Estimated by a model fitted to DFT

We ran ML-predicted r2SCAN+rVV10 on Cmc21 Ag2GeS3(100) on Pnma SnSe(100) and found that its interface separation energy is 0.36 J m-2.
We ran ML-predicted r2SCAN+rVV10 on P-62m TaN(10-10) on Cmce BaSiN2(010) (remark: this method failed a lab check: work of separation) and found that its interface separation energy is 1.03 J m-2.
When the LaCuOS (001)/Co₃O₄ (100) interface is calculated with ML-predicted r2SCAN+rVV10, the interface separation energy is 2.27 J m-2.
When P63/mmc Ru(10-10) on P6/mmm ZrB2(10-11) is calculated with ML-predicted r2SCAN+rVV10, the interface separation energy is 4.74 J m-2.